Estimated by a model fitted to DFT

Q: What does estimated r²SCAN+rVV10 give for a Ti₅Al₂C₃(0001)/CaAl₄O₇(100) stack (remark: this method failed a lab check: work of separation)?
A: The work of separation is 2.27 J m-2.

Q: What does estimated r²SCAN+rVV10 give for a K(110)/Al-terminated Ti₃AlC₂(0001) (312 MAX type) stack (remark: this method has passed no lab check, and failed one on pairs that react)?
A: The work of separation is 0.85 J m-2.

Q: What does estimated r²SCAN+rVV10 give for an YB₂(101̄0)/Ge(110) stack (remark: this method failed a lab check: work of separation)?
A: The work of separation is 2.61 J m-2.

Task: estimate the estimated r²SCAN+rVV10 result for a MgSc₂S₄(110)/Na₃OCl(110) stack.
Answer: work of separation 1.05 J m-2

Q: What does estimated r²SCAN+rVV10 give for a Cu(111)/InSb(100) stack (remark: this method failed a lab check: work of separation)?
A: The work of separation is 1.57 J m-2.

Task: estimate the estimated r²SCAN+rVV10 result for a MoN(112̄0)/HfH₂(101) stack.
Answer: work of separation 3.47 J m-2

Task: estimate the estimated r²SCAN+rVV10 result for a ZrSi₂(010)/Nb₃B₄(001) stack.
Answer: work of separation 4.29 J m-2

Task: estimate the estimated r²SCAN+rVV10 result for a Mo₂C(101)/Ir(100) stack.
Answer: work of separation 5.23 J m-2

Q: What does estimated r²SCAN+rVV10 give for a B₁₃C₂(011̄2)/ZnSe(110) stack (remark: this method failed a lab check: work of separation)?
A: The work of separation is 1.17 J m-2.

Task: estimate the estimated r²SCAN+rVV10 result for a HfB₂(0001)/Bi₃Se₄(0001) stack.
Answer: work of separation 3.53 J m-2

Q: What does estimated r²SCAN+rVV10 give for a CaCl₂(010)/LiNbO₂(0001) stack?
A: The work of separation is 0.29 J m-2.

Task: estimate the estimated r²SCAN+rVV10 result for an IrGe₄(101̄1)/ThN(111) stack.
Answer: work of separation 3.18 J m-2

Q: What does estimated r²SCAN+rVV10 give for a CdGeAs₂(101)/Zn₂SnO₄(001) [spinel (100)] stack?
A: The work of separation is 0.91 J m-2.

Q: What does estimated r²SCAN+rVV10 give for a Ru(0001)/SnO2-terminated BaSnO₃(001) (cubic perovskite type) stack (remark: this method failed a lab check: a work of adhesion's change between two substrates)?
A: The work of separation is 2.05 J m-2.

Q: What does estimated r²SCAN+rVV10 give for a LiH(100)/LaSF(001) stack?
A: The work of separation is 0.33 J m-2.

Task: estimate the estimated r²SCAN+rVV10 result for a ScAlN₂(100) [wurtzite (11-20)]/TlSbTe₂(112̄0) stack.
Answer: work of separation 0.82 J m-2

Q: What does estimated r²SCAN+rVV10 give for a Cu(111)/InF₃(112̄0) stack (remark: this method failed a lab check: work of separation)?
A: The work of separation is 0.63 J m-2.

Q: What does estimated r²SCAN+rVV10 give for Pm-3m NdCd(110) on I4/mmm VNi3(101)?
A: The work of separation is 3.52 J m-2.

Task: estimate the estimated r²SCAN+rVV10 result for an Al(110)/BaBiO₃(010) stack (remark: this method failed a lab check: work of separation).
Answer: work of separation 2.83 J m-2

Q: What does estimated r²SCAN+rVV10 give for a Cr(110)/TiSi(001) (FeB type) stack (remark: this method has passed no lab check, and failed one on pairs that react)?
A: The work of separation is 3.59 J m-2.

Task: estimate the estimated r²SCAN+rVV10 result for a Ti(101̄1)/CoAl(100) stack.
Answer: work of separation 6.65 J m-2

Task: estimate the estimated r²SCAN+rVV10 result for Fm-3m Au(100) on C2/m Gd3BiO3(100) (remark: this method failed a lab check: work of separation).
Answer: work of separation 1.48 J m-2

Q: What does estimated r²SCAN+rVV10 give for P63/mmc AlTi4N3(0001) on P63mc ZnO(0001)A (remark: this method failed a lab check: work of separation)?
A: The work of separation is 4.68 J m-2.

Q: What does estimated r²SCAN+rVV10 give for P21/m TiS3(001) on R3c LiNbO3(11-20)?
A: The work of separation is 0.18 J m-2.

Task: estimate the estimated r²SCAN+rVV10 result for an Ir(100)/DyH₂(111) stack.
Answer: work of separation 3.86 J m-2

Q: What does estimated r²SCAN+rVV10 give for Fm-3m ScB12(100) on Pm-3m YZn(100)?
A: The work of separation is 3.95 J m-2.

Q: What does estimated r²SCAN+rVV10 give for a HgIn(101̄4)/RbSmO₂(101̄4) stack (remark: this method failed a lab check: work of separation)?
A: The work of separation is 0.68 J m-2.

Task: estimate the estimated r²SCAN+rVV10 result for a RbO(001)/K₂PtCl₄(201) stack.
Answer: work of separation 0.3 J m-2

Q: What does estimated r²SCAN+rVV10 give for a Hf₅Si₃(101̄0)/NbB₂(0001) stack?
A: The work of separation is 4.88 J m-2.

Task: estimate the estimated r²SCAN+rVV10 result for an YSe(100)/MgPd(110) stack.
Answer: work of separation 1.26 J m-2

Task: estimate the estimated r²SCAN+rVV10 result for a SrAg₅(101̄0)/AlTaO₄(001) stack (remark: this method failed a lab check: work of separation).
Answer: work of separation 1.35 J m-2

Q: What does estimated r²SCAN+rVV10 give for CuAu(101) on SnO(001) (litharge structure) (remark: this method failed a lab check: a work of adhesion's change between two substrates)?
A: The work of separation is 1.01 J m-2.